1. PdSi (Pm-3m), (110) surface: ML-RPBE RPBE E$_{ad}$(OH) -0.34 eV
2. Ti2O(SbO4)2 (P21/m): ML-r2SCAN+rVV10 G 65 GPa
3. InB3N4 (Cm), interstitial N: ML-HSE06 (remark: further charges may be stable) (+1/0) donor level above the valence band 0.78 eV
4. crystalline WNb/amorphous HfO$_2$ interface: ML-r²SCAN (remark: a learned potential made the glass) work of separation W$_{sep}$ without relaxation 2.98 J/m^2
5. PbMg31Zn8O40 (I4/m): ML-r²SCAN conduction-band effective mass 0.44 m₀
6. hexagonal silver (Ag) (P6$_3$/mmc), dilute-limit P incorporation: ML-r²SCAN solution enthalpy referenced to the pure solute element 0.68 eV
7. amorphous S55Sr29Y16 oxynitride with 23% N: ML-r²SCAN (remark: a learned potential made the glass) per-atom formation energy -2.40 eV per atom
8. KBa2O(PO4) (I4/mcm): ML-r²SCAN G 32.7 GPa